Estimates, from a fitted model

# ML-estimated formation enthalpy [eV atom⁻¹]; ML-estimated mean atomic volume [Å³]; ML-estimated melting point [kelvin]
Cd3O4Tl2 = -1.03 16.9 1100
Rb3W2 = 0.38 46 780
Fe(ClO3)3 = -0.30 14.6 440
Ag2F6Ti = -2.47 13.8 720
Lu2Zn2Sn2O9 = -2.59 12.5 2000
CSb = 0.41 16.8 1300
Fe2Co3As6SO14 = -1.36 14.1 1000
Ba0.9Eu0.1Sb2 = -0.81 35 1200
AgB5O8 = -2.41 10.6 1000
Yb3Te4 = -1.56 32 1700
ZnTeO4 = -1.38 11.2 1300
Na2Nb = 0.24 29 770
calcium selenite = -2.12 14.2 1200
K3ScCl6 = -2.35 29 950
TbPbBr5 = -1.61 32 790
SrO3 = -1.64 13.4 1100
SnH2 = 0.20 16.9 300
vanadium pentachloride = -1.08 26 320
Ba0.92Ca0.08S2 = -1.71 28 1400
CaCeS3 = -2.26 25 1700
Sc5Mg24 = -0.05 23 980
antimony pentaselenide = -0.17 28 680
Rb2Co3Te2S2 = -0.69 25 1200
RbYF4 (P-6, no. 174) = -4.00 16.1 1200
Y3GaPd2S10 = -1.40 21 1300
Zr0.93Si0.07N = -1.84 11.9 3100
AlFe3C = -0.16 10.7 1600
Ho1.9Ni0.1O3 = -3.81 14.4 2600
VC2 = -0.15 8.8 2400
Nb11Rh4Cu12 = -0.15 14.4 1500
BaLa2CuO5 = -2.99 15.1 2100
ScI3 = -1.40 38 1000